All values below are estimates from a machine-learned model of what the named method would give, not calculations or measurements. Some random noise has been added.

Method: ML-predicted r2SCAN; property: best-site segregation energy; structure: Zn at a site normally held by Si at an interface site in the amorphous HfO2/Si(001) stack (remark: an idealized interface; a learned potential made the glass); value: 0.41 eV.
The short answer is that the ML-predicted r2SCAN segregation energy (dopant energy at the best interface site minus that inside the semiconductor) for an extra Ta atom between lattice sites where GdSi2 meets Ge(111) (remark: an idealized interface) is -4.27 eV.
With the ML-predicted r2SCAN functional, the segregation energy (negative when the best interface site is more stable than a site inside the semiconductor) for a single In atom replacing Si in the interfacial region of Ca (fcc)/Si(001) (remark: an idealized interface) works out to about -1.9 eV.
The bulk-to-interface segregation energy obtained with ML-predicted r2SCAN for one O atom in an interstitial position at the amorphous La2O3/Ge(001) interface (remark: an idealized interface; a learned potential made the glass) is about -0.73 eV.
The ML-predicted r2SCAN functional places the bulk-to-interface transfer energy (dopant energy at the best interface site minus that in the semiconductor) for YAs (rock salt) on SiGe(001) with the Al_i defect at the interface (remark: an idealized interface) at -1.8 eV.
Based on ML-predicted r2SCAN, the segregation energy per atom (most stable interface position minus a position inside the semiconductor) for a single C interstitial at the buried interface of amorphous Lu2O3-covered Ge(001) (remark: an idealized interface; a learned potential made the glass) is estimated at -1.35 eV.
The ML-predicted r2SCAN number for the dopant segregation energy (best interface site relative to the semiconductor interior, negative if the interface is preferred) of the Mn interstitial sitting between the Re (hcp) film and the Si(001) surface (remark: an idealized interface) is -2.7 eV.
